Surrogate-model predictions

We ran ML-estimated r2SCAN+rVV10 on Ni$_3$Sn$_4$(001) on a CsPbCl$_3$(100) substrate (remark: this method failed a lab check: work of separation) and found that its work of separation is 0.56 J/m2.
When δ-NbN(100) on a RbO(001) substrate is calculated with ML-estimated r2SCAN+rVV10 (remark: this method failed a lab check: work of separation), the work of separation is 0.33 J/m2.
We ran ML-estimated r2SCAN+rVV10 on Bi(01-12) on a MoB$_2$(01-12) substrate and found that its work of separation is 2.06 J/m2.
When Pm-3m LaMg(111) on I4/mcm W5Si3(101) is calculated with ML-estimated r2SCAN+rVV10, the work of separation is 2.95 J/m2.
We ran ML-estimated r2SCAN+rVV10 on Cd(0001) on top of zinc blende-type BN(110) (remark: this method failed its lab check) and found that its work of separation is 0.64 J/m2.
When CuSe$_2$(010) on a CdP$_2$(110) substrate is calculated with ML-estimated r2SCAN+rVV10 (remark: this method failed a lab check: work of separation), the work of separation is 0.62 J/m2.
We ran ML-estimated r2SCAN+rVV10 on cubic La(111) on a Th(111) substrate and found that its work of separation is 1.94 J/m2.
When B$_{13}$C$_2$(0001) on a Ta$_2$Ni(110) substrate is calculated with ML-estimated r2SCAN+rVV10, the work of separation is 5.19 J/m2.